Values estimated by a neural network for real and hypothetical materials (not simulated directly).

ML-r2SCAN meta-GGA run on SnSb32O47 (P1), (100) surface finished: ionization potential = 5.19 eV
ML-r2SCAN meta-GGA run on Ti5SiSb3(001) surface (Pnma, no. 62) finished: surface energy = 1.15 J m-2
ML-r2SCAN+rVV10 run on Fd-3m YPt2(110) on I4/mcm Cr5B3(001) (remark: this method failed a lab check) finished: work of separation W_sep = 4.41 J m-2
ML-r2SCAN+rVV10 run on C15H16Cl2B2Ba (P-1, no. 2) finished: valence-band hole effective mass = 6.7 m0
ML-r2SCAN meta-GGA run on BiSb3F20 (C2, no. 5) finished: high-frequency dielectric constant = 2.22
ML-r2SCAN+U run on Ba3Mn2ZrO9 (P63/mmc) (remark: without LO-TO splitting) finished: ω_max(Γ) = 784 cm^-1
ML-r2SCAN meta-GGA run on Ca3Na9Cs16Sb3Te11Se8 (P4/nmm, no. 129) finished: r2SCAN-BTE orientationally averaged lattice thermal conductivity at 300 K in the isotopically pure limit = 0.55 W/m·K
ML-r2SCAN meta-GGA run on AlZn3Sc2(0001) surface (R-3m, no. 166) finished: Ead of O using r²SCAN = -2.26 eV
ML-r2SCAN+rVV10 run on Hg2K2NaCl7 (P-1, no. 2) finished: me* = 0.61 m0
ML-r2SCAN+rVV10 with HSE06 band edges run on P63/m PrBr3(10-10) on Pnma YCuS2(001) (remark: 4f levels left out) finished: valence-band offset (PrBr3 minus YCuS2) = -1.43 eV
ML-r2SCAN+rVV10 run on Ge2ON2(110) (Cmc21)/InN(11-20) (P63mc) interface (remark: this method failed a lab check) finished: work of separation W_sep = 1.96 J m-2
ML-r2SCAN+rVV10 run on C18H16CoN6O2S2 (P-1, no. 2) finished: valence-band hole effective mass = 14.0 m0
ML-r2SCAN meta-GGA run on ReNi (P4/mmm) finished: compression modulus = 313 GPa
ML-r2SCAN+rVV10 with HSE06 band edges run on 1L BiOI contacted by NiSi2(111) (remark: this method failed a lab check) finished: barrier height ΦBn = -0.25 eV
ML-HSE06 + spin-orbit coupling run on Cd0.4375Mg0.5625S0.875Te0.125–In0.125Al0.625Ga0.25As0.4375Sb0.5625 heterointerface on a (110) InAs substrate (remark: this method failed a lab check) finished: valence-band offset (Cd0.4375Mg0.5625S0.875Te0.125 minus In0.125Al0.625Ga0.25As0.4375Sb0.5625) = -1.45 eV
ML-r2SCAN+rVV10 with HSE06 band edges run on P63/mmc CrSb(0001) on Pnma SrCaGe(001) (remark: this method failed a lab check) finished: barrier height ΦBn = 0.57 eV
ML-r2SCAN, quasi-harmonic to first order run on FAl (Pcca) finished: average linear CTE at 300 K (r2SCAN) = 21.5 ppm/K
ML-HSE06 hybrid DFT run on GdAsO3 (I41md, no. 109) finished: predicted bandgap energy = 4.32 eV
ML-r2SCAN meta-GGA run on Zn6Hf5Mg (Immm, no. 71) finished: shear modulus of elasticity = 51 GPa
ML-r2SCAN meta-GGA run on Np2Zn3Co2Sb6 (Cc) finished: compression modulus = 73 GPa
ML-r2SCAN with HSE06 band edges run on silver thiogallate (AgGaS2) (P-4m2, no. 115), Ga self-interstitial (remark: further charges may be stable) finished: (0/+1) level relative to the valence band maximum = 1.69 eV
an ML model of the study of adsorption in HSE06 (starting from r2SCAN+rVV10's structures) run on Ga3Te4I(001) surface (C2, no. 5) finished: CO adsorption energy (HSE06) = -0.17 eV
ML-r2SCAN meta-GGA run on ZnCu2SiTe2Se2 (P2, no. 3) finished: enthalpy of formation = -0.34 eV atom⁻¹
ML-r2SCAN meta-GGA run on SnSc3K3S8 (R-3m, no. 166) finished: valence-band hole effective mass = 0.92 m0
ML-r2SCAN+rVV10 run on SrS(100) (Fm-3m)/RuGa2(010) (Fddd) interface (remark: this method failed a lab check) finished: work of separation W_sep = 0.87 J m-2
ML-r2SCAN with HSE06 band edges run on Mo3Os/GaN(0001) Schottky contact (remark: this method failed a lab check) finished: barrier height ΦBn = 0.97 eV
ML-r2SCAN+rVV10 run on a-Ga45.1O29.7N25.3 (remark: a learned potential made the glass) finished: formation energy E_f = -1.29 eV atom⁻¹
ML-HSE06 + spin-orbit coupling run on In0.125Ga0.875As/In0.3125Al0.6875As on GaAs(001) (remark: this method failed a lab check) finished: valence-band offset (In0.125Ga0.875As minus In0.3125Al0.6875As) = 0.30 eV
ML-r2SCAN meta-GGA run on solid solution of vanadium in iridium at a temperature of 400 K finished: free energy of grain boundary segregation = -0.16 eV
ML-r2SCAN+rVV10 run on amorphous antimony-tellurium-selenium-sulfur (10 at.% Sb, 72 at.% Te, 13 at.% Se and 5 at.% S) (remark: a learned potential made the glass) finished: mass density ρm = 5.55 g cm⁻³
ML-r2SCAN+rVV10 run on monolayer SnSe2 on NiAl(110) finished: rigid work of separation = 4.49 J m-2
ML-r2SCAN meta-GGA run on La3In/ZnO(0001) Schottky contact finished: interfacial energy γ = -6.21 J m-2